Predictions of a model fitted to DFT for materials that may not exist (not simulated directly).

[ML-r²SCAN] Ho9ZrCu3As2S21 (P63): square of the largest thickness-shear coupling factor k = 3 %
[ML-r²SCAN and HSE06] Li2MgSnS4 (Pc): square of the largest thickness-shear coupling factor k = 5 %
[ML-r²SCAN] Cs3MoO3F3 (R3): square of the largest thickness-shear coupling factor k = 3 %
[ML-r²SCAN] AgLa₃S₇Zr (P6₃): square of the largest thickness-shear coupling factor k = 6 %
[ML-r²SCAN] BiS₅Sr₂Tl (Cmc2₁): square of the largest thickness-shear coupling factor k = 3 %
[ML-r²SCAN] NbO₆SrTlZn (P1): square of the largest thickness-shear coupling factor k = 8 %
[ML-r²SCAN] CuGaLaPtSe₆ (R3c): square of the largest thickness-shear coupling factor k = 4 %
[ML-r²SCAN] MoO₃₃Ta₁₂ (C2): square of the largest thickness-shear coupling factor k = 0 %
[ML-r²SCAN] Al₂AsP (P-4m2): square of the largest thickness-shear coupling factor k = 0 %
[ML-r²SCAN] F₃Na₃O₃W (R3): square of the largest thickness-shear coupling factor k = 5 %
[ML-r²SCAN] Hf₁₅MnO₃₂ (P1): square of the largest thickness-shear coupling factor k = 0 %
[ML-r²SCAN] Ag₂CdO₄Si (Pc): square of the largest thickness-shear coupling factor k = 16 %
[ML-r²SCAN+rVV10 and r²SCAN] CdSe (P63mc): square of the largest thickness-shear coupling factor k = 3 %
[ML-r²SCAN] Mg2BeMoN4 (I-42m): square of the largest thickness-shear coupling factor k = 2 %
[ML-r²SCAN] BrCsO₃ (R3m): square of the largest thickness-shear coupling factor k = 7 %
[ML-r²SCAN] BaLaZnNbO6 (P1): square of the largest thickness-shear coupling factor k = 4 %
[ML-r²SCAN and HSE06] Ag₄Ba₈Fe₈Mn₂S₂₃ (Pc): square of the largest thickness-shear coupling factor k = 1 %
[ML-r²SCAN] AlGd₂LaMoO₉ (P6₃): square of the largest thickness-shear coupling factor k = 4 %
[ML-r²SCAN+rVV10 and r²SCAN] Mg4TeS3 (R3m): square of the largest thickness-shear coupling factor k = 4 %
[ML-r²SCAN] Ag₃Ho₁₅Li₂S₃₅Sn₅ (Pmc2₁): square of the largest thickness-shear coupling factor k = 2 %
[ML-r²SCAN] BiLaS₃ (R3c): square of the largest thickness-shear coupling factor k = 19 %
[ML-r²SCAN+rVV10 and r²SCAN] Cd₄Se₃Te (R3m): square of the largest thickness-shear coupling factor k = 1 %
[ML-r²SCAN] tugtupite (AlBeClNa₄O₁₂Si₄): square of the largest thickness-shear coupling factor k = 2 %
[ML-r²SCAN] Mg2LaTaN4 (Pmn21): square of the largest thickness-shear coupling factor k = 15 %
[ML-r²SCAN+rVV10 and PBEsol+U] AgCrS₆Te₂ (C2): square of the largest thickness-shear coupling factor k = 18 %
[ML-r²SCAN and HSE06] Hf10Ta6Zn3Cu3S23O18 (C2): square of the largest thickness-shear coupling factor k = 1 %
[ML-r²SCAN+rVV10 and r²SCAN] ErKSeTe (P2₁): square of the largest thickness-shear coupling factor k = 1 %
[ML-r²SCAN] Ge₂SiSn (I-42d): square of the largest thickness-shear coupling factor k = 0 %
[ML-r²SCAN] Sr4Ca3Be2Zn3P6N2 (Cc): square of the largest thickness-shear coupling factor k = 3 %
[ML-r²SCAN+rVV10 and r²SCAN] Ag2SiTe2S (Cmc21): square of the largest thickness-shear coupling factor k = 1 %
[ML-r²SCAN] La₄O₉Ra₃ (R3): square of the largest thickness-shear coupling factor k = 1 %
[ML-r²SCAN] Ba₂C₅N₈ (Pmn2₁): square of the largest thickness-shear coupling factor k = 1 %